README: all listed values are machine-learned estimates of what the stated method would give and should not be cited as calculations or measurements. Some random noise has been added.

The ML-estimated HSE06 value of the interstitial trapping energy (energy before capture minus energy after, neutral charge states throughout) for an extra Hf atom between lattice sites attached to a vacant site bordered by two Se in substitutional positions in germanium is about 2.5 eV.
The ML-estimated r2SCAN+rVV10 data give the work of separation (relaxed separated slabs minus the joined interface, per unit area, with the impurity on its preferred side) for Cd(0001)/rock salt-type HfC(001) with Cl at a coverage of 1/4 ML between film and substrate (remark: this method has passed no lab check, and failed one on pairs that react) as 1.1 J/m².
With ML-estimated HSE06, the interstitial trapping energy for the Cu_i defect added to a vacancy with one C on neighbouring lattice sites in Ge (remark: all defects neutral) is about 4.0 eV.
The work of separation (relaxed, with the impurity staying on whichever surface gives the lower energy) obtained with ML-estimated r2SCAN for the Ni(111)/monoclinic tungsten trioxide-type WO3(010) stack with 2.7 atoms/nm² of F between the layers (remark: not checked against measurements) is 1.0 J/m².
For substitutional Bi at the junction of Nb3Rh (relaxed from COD 1538197) and Si(110) (remark: an idealized interface), the ML-estimated r2SCAN solute segregation energy (energy with the dopant at its preferred interface site less that with it in the semiconductor) is -1.5 eV.
Property: pair binding strength (energy by which the neutral pair lies below its separate neutral constituents); system: an extra Pt atom between lattice sites captured by a vacant O site in rutile GeO2; ML-estimated HSE06 value: 4.2 eV.
What does ML-estimated HSE06 give for the overall binding energy of a vacancy with one Sn and one Sb on neighbouring lattice sites in silicon (remark: all defects neutral)? 2.7 eV.
In ML-estimated r2SCAN, the work of separation associated with an interface holding 12.0 Cl atoms per square nanometre between Pt(111) and corundum-type In2O3(11-20) (remark: not checked against measurements) is 0.5 J/m².
Within ML-estimated r2SCAN+rVV10, the work of separation (relaxed separated slabs minus the joined interface, per unit area, with the impurity on its preferred side) for the Cu3Au(111)/Co-ended FeSi-type CoSi(111) boundary decorated with 0.19 ML of N (remark: this method has passed no lab check, and failed one on pairs that react) comes to about 2.1 J/m2.
